CrMn2B4 in Immm, No. 71, Mn and Cr on each other's sites, charge: 0 by ML-DFT (r2SCAN) -> formation energy of a pair of neighbouring anti-site defects 0.40 eV
SrB2O4 (10-110) surface in R-3c, No. 167 by ML-DFT (r2SCAN) -> surface formation energy 0.51 J m-2
InNaS4 in P2_12_12_1, No. 19 by ML-DFT (r2SCAN) -> ε∞ (r2SCAN) 5.07
amorphous Si29Y27Ta23Hf21 oxide by ML-DFT (r2SCAN) (remark: a learned potential made the glass) -> static relative permittivity 13.4
CoRh on amorphous HfO2 by ML-DFT (r2SCAN) (remark: a learned potential made the glass; this method failed a lab check) -> Φm,eff 4.63 eV
monoclinic SF6, V(F) defect by ML-hybrid DFT (HSE06) (remark: further charges may be stable) -> (1+/0) thermodynamic transition level above the valence band edge 3.45 eV
AlGaAs (Al content 18.75%)/In0.4375Al0.4375Ga0.125As0.0625P0.9375 heterostructure, pseudomorphic on GaAs(001) by ML-HSE06+SOC (remark: this method failed a lab check) -> ΔEc (In0.4375Al0.4375Ga0.125As0.0625P0.9375 relative to Al0.1875Ga0.8125As) 0.04 eV
La2MnS5 in P2_1/c, No. 14 by ML-r2SCAN+U -> effective mass (holes) 1.48 m_e
Pnma Co2Si (100) contact to P4_2/m La2Pd2O5 (110) by ML-r2SCAN+rVV10 with HSE06 band edges (remark: this method failed a lab check) -> n-type Schottky barrier height 0.85 eV
NbSb3O8 in Pc, No. 7, at 300 K by ML-DFT (r2SCAN) -> isotopically pure lattice thermal conductivity 2.71 W/m-K
melilite-type Y2Be2GeO7, Be and Ge on each other's sites, charge: 0 by ML-DFT (r2SCAN) -> formation energy of a pair of neighbouring anti-site defects 1.38 eV
a-La2O3-Al2O3-SiO2 (molar ratio 42.4:27.1:30.5) by ML-DFT (r2SCAN) (remark: a learned potential made the glass) -> energy of formation (E_form) -3.42 eV per atom
a-Sb49Se38S13 by ML-r2SCAN+rVV10 (remark: a learned potential made the glass) -> volumetric mass density 5.16 g cm⁻³
RbGa3(SO3)2F6 in P6_3mc, No. 186 by ML-DFT (r2SCAN) (remark: without LO-TO splitting) -> highest-frequency Γ mode without LO–TO splitting 1097 1/cm
CaLaGe (10-10) surface in P6_3/mmc, No. 194 by ML-r2SCAN+rVV10 -> electron work function 2.63 eV
amorphous Hf63Lu19Zr12Ta6 oxide by ML-r2SCAN with HSE06's shift (remark: a learned potential made the glass; this method failed a lab check) -> estimated Eg (Tauc) 5.20 eV
a-Se31Te26Ga23As20 by ML-r2SCAN+D3 (remark: a learned potential made the glass) -> energy of formation (E_form) -0.23 eV per atom
TiB on ZnO(10-10) by ML-r2SCAN with HSE06 band edges (remark: this method failed a lab check) -> n-type Schottky barrier height -0.16 eV
Sc3AlSi3Ag2 (211) surface in Imma, No. 74 by ML-DFT (r2SCAN) -> electron work function 4.03 eV
PoCl4 in I41/amd by ML-DFT (r2SCAN) -> electron effective mass 1.01 m_e
SrBiO2Cl in Cmcm, O vacancy by ML-DD-RSH-CAM (remark: further charges may be stable) -> (0/1-) thermodynamic transition level above the valence band edge 4.76 eV
Ba2Sr2AsPH2 in P2_1/m, No. 11 by ML-DFT (r2SCAN) -> ε∞ (r2SCAN) 6.56
Mn2CdZnS4 in I-42m, No. 121 by ML-DFT (r2SCAN) -> effective mass (holes) 1.81 m_e
K3TlCl4 in I4/mmm, No. 139 by ML-hybrid DFT (HSE06) -> estimated bandgap energy 4.31 eV